To the reader: each result here is what a machine-learned model estimates the named functional would give, not a calculation or measurement. Some random noise has been added.

In the case of the nearest-neighbour pair of C at a site normally held by O and vanadium at an interstitial site in ZrO2 (P21/c), the binding energy (separated minus paired, all defects neutral) from ML-HSE06 is 5.4 eV.
Note that the ML-r2SCAN+rVV10 relaxed work of separation (cost per unit area of detaching the film, with the impurity on the more favourable face) for the W(110)-on-WSi2(101) (molybdenum disilicide structure) interface carrying 8.6 atoms/nm² of Cl (remark: this method has passed no lab check, and failed one on pairs that react) is 0.40 J/m2.
Question: For the vacancy-centred ZnMg2V cluster in germanium (remark: all defects neutral), what is the total vacancy-dopant binding energy in ML-HSE06? Answer: 3.23 eV.
This section concerns the defect in silicon made by adding an interstitial Cr atom to a cluster of three C substituted next to a vacancy (remark: all defects neutral), whose interstitial-to-cluster binding energy in ML-HSE06 is 3.3 eV.
Entry for the first-neighbour pair formed by one F atom in an interstitial position and interstitial Pt in GaN (P63mc): ML-HSE06 defect binding energy (pair and separate parts all uncharged, positive means bound) = 2.8 eV.
The ML-r2SCAN data give the interfacial dopant segregation energy for substitutional B on the Si site at the interface of Si(001) with an overlayer of ScRh3 (remark: an idealized interface) as -0.9 eV.
